Rough figures, taken from calculations and perturbed at random.

According to approximate DFT-HSE06, the dopant energy on the Si sublattice deep inside Si0.75Ge0.25, relative to the primary interface site for Ga_Ge or Ga_Si at the Si0.75Ge0.25/Si(001) interface (1.69 × 10¹⁴ atoms per square centimeter) (remark: the alloy is an ordered stand-in) equals about -0.04 eV.
When zinc occupying Ge or Si lattice sites at the interface of germanium on (111)-oriented silicon (1.95 × 10¹⁴ atoms per square centimeter) is treated with approximate DFT-r2SCAN, the relative energy when substituting for Ge in the bulk-like region of Ge (main interface site = 0) is -0.10 eV.
The interstitial energy in the germanium interior with respect to the main interface site that approximate DFT-HSE06 assigns to the Ge/Si(001) heterojunction with F incorporated interstitially at the interface (1.69 × 10¹⁴ atoms per square centimeter) is 0.1 eV.
In approximate DFT-r2SCAN, the energy with respect to the main interfacial site when replacing phosphorus in the first atomic layer of In0.5Ga0.5P associated with Sb incorporated on the P sublattice at the In0.5Al0.5P-on-In0.5Ga0.5P(001) interface (1.55 × 10¹⁴ atoms per square centimeter) is about 0.06 eV.
Q: What is the approximate DFT-r2SCAN energy to move the dopant from the main interface site to the Ga site in the third atomic layer of GaAs for Mn in place of Al or Ga at the interface of Al0.25Ga0.75As on GaAs(001) (1.56×10¹⁴ per cm²)? A: about 0.1 eV.
In the approximate DFT-r2SCAN description of Cd in place of Ga or In at the interface of In0.25Ga0.75N on GaN(0001) (2.85×10¹⁴ per cm²) (remark: a nearly equal site gives another shift), the dopant energy on the In sublattice deep inside In0.25Ga0.75N, relative to the primary interface site is about -0.07 eV.
When Sc in place of Al or Ga at the interface of Al0.25Ga0.75N on GaN(0001) (2.85×10¹⁴ per cm²) is treated with approximate DFT-r2SCAN, the dopant energy on the Ga sublattice deep inside GaN, relative to the primary interface site is 0.0 eV.
Property: dopant energy on the Si sublattice deep inside Si0.5Ge0.5, relative to the primary interface site; system: Pb in place of Ge or Si at the interface of Si0.5Ge0.5 on Ge(001) (1.55×10¹⁴ per cm²) (remark: the alloy is an ordered stand-in); approximate DFT-r2SCAN value: about 0.0 eV.
Q: What is the approximate DFT-r2SCAN ΔE vs. main interface site (Ge site, atomic layer 1 of Ge) for substitutional Sb on Ge or Si sites at the Ge/Si0.25Ge0.75(001) interface (1.59 × 10¹⁴ atoms per square centimeter) (remark: the alloy is an ordered stand-in)? A: about 0.04 eV.
The approximate DFT-r2SCAN number for the ΔE vs. main interface site (Ge site, atomic layer 1 of Ge) of the GaAs/Ge(110) heterojunction with N replacing an interfacial Ge atom (1.46 × 10¹⁴ atoms per square centimeter) is about 0.08 eV.
The predicted energy at the substitutional site in the third Si atomic layer relative to the main interface site for Te_Ge or Te_Si at the Si0.75Ge0.25/Si(110) interface (1.19 × 10¹⁴ atoms per square centimeter) (remark: the alloy is an ordered stand-in), using approximate DFT-r2SCAN, is about 0.04 eV.
For Mg in place of Al or Ga at the interface of AlN on GaN(0001) (2.85×10¹⁴ per cm²), the approximate DFT-HSE06 dopant energy on the Al sublattice deep inside AlN, relative to the primary interface site is about 0.23 eV.
In the approximate DFT-HSE06 description of substitutional Al on Ge or Si sites at the Si/Si0.75Ge0.25(001) heterointerface (1.66 × 10¹⁴ atoms per square centimeter) (remark: the alloy is an ordered stand-in), the dopant energy on the Si sublattice deep inside Si0.75Ge0.25, relative to the primary interface site is about 0.01 eV.
Approximate DFT-r2SCAN ΔE vs. main interface site (Ge site, atomic layer 1 of Ge) for indium occupying Ge or Si lattice sites at the interface of germanium on (001)-oriented silicon (1.69 × 10¹⁴ atoms per square centimeter): 0.21 eV.
For the energy difference ΔE (substitutional site in the 2nd Ge atomic plane minus main interfacial site) for substitutional Mg on Ge or Si sites at the Ge/Si0.25Ge0.75(001) interface (1.59 × 10¹⁴ atoms per square centimeter) (remark: the alloy is an ordered stand-in), the approximate DFT-HSE06 value is about 0.03 eV.
